Estimates, from a fitted model

Columns: ML-estimated lattice constant c [Å]; ML-estimated average atomic volume [Å³]; ML-estimated Vickers hardness [GPa]; ML-estimated thermal conductivity [W/(m K)]; ML-estimated Debye temperature [K]
tetragonal BaMg4Cd2N4 (space group No. 130), 10.72, 15.01, 6.4, 3.22, 397
hexagonal Eu3.97Sc0.03Br6O (space group No. 186), 7.04, 28.6, 1.27, 0.81, 171
KNaTmNbS5 (space group P4/nmm), 12.91, 24.5, 2.35, 1.07, 242
tetragonal Li2H18SeO9 (space group No. 95), 6.56, 8.73, 1.00, 1.40, 397